Source of all values: a machine-learned model estimating the named method's output, not calculations or measurements. Some random noise has been added.

For RuAl(110) on LaScO3(001) with a sheet density of 9.7e14 F atoms per cm² where the two meet (remark: not checked against measurements), the separation energy per unit area (after relaxation, impurity kept on the side that minimizes the energy) expected from ML-estimated DFT-r2SCAN is about 1.4 J m⁻².
The E_b (neutral pair from neutral constituents, positive means attraction) obtained with ML-estimated DFT-HSE06 for an In substitutional paired with interstitial F in diamond-cubic germanium is 0.7 eV.
ML-estimated DFT-HSE06 association energy (neutral defects, positive if bound) for a vacancy on the In sublattice adjacent to Ru replacing Ga in CuAu-I ordered In<sub>0.5</sub>Ga<sub>0.5</sub>As (an ordered alloy): 0.5 eV.
For interstitial O at an interface site in the Mo3Si/Ge(001) stack (remark: an idealized interface), the dopant segregation energy (positive if the dopant prefers the semiconductor interior to every interface site) at the ML-estimated DFT-r2SCAN level of theory is -0.7 eV.
For reference, the ML-estimated DFT-HSE06 Eb (neutral pair from neutral constituents, positive = bound) for substitutional Na paired with substitutional Al in elemental silicon is 1.3 eV.
Within ML-estimated DFT-HSE06, the association energy (neutral pair from neutral constituents, energy released on pairing) for Cl on Si's site next to interstitial Sc in diamond cubic Si (Fd-3m) comes to 2.1 eV.
With ML-estimated DFT-r2SCAN, the relaxed adhesion energy (work per area to split the interface, minimized over which surface keeps the impurity) for the Pt(001)/NaTaO3(120) interface with an amount of O equivalent to 2/3 ML (remark: not checked against measurements) is about 0.48 J m⁻².
Note that the ML-estimated DFT-HSE06 pair binding energy for the 1NN complex of a single Ag adatom with C substituting for Mo in MoTe2 monolayer (remark: all defects neutral) is 2.3 eV.
According to ML-estimated r2SCAN+rVV10, the relaxed work of separation for the Al(111)/MoSi2(001) junction incorporating 13.5 atoms/nm² of S (remark: this method has passed no lab check, and failed one on pairs that react) equals 2.0 J m⁻².
For a vacancy of Al next to interstitial O in α-Al2O3 (R-3c), the pair binding energy for neutral pair from neutral constituents (energy released on pairing) at the ML-estimated DFT-HSE06 level of theory is 4.0 eV.
ML-estimated r2SCAN+rVV10 puts the relaxed work of separation for Os(0001) on RuSi(110) with 10.7 N atoms per square nanometre where the two meet (remark: this method has passed no lab check, and failed one on pairs that react) at 2.4 J m⁻².
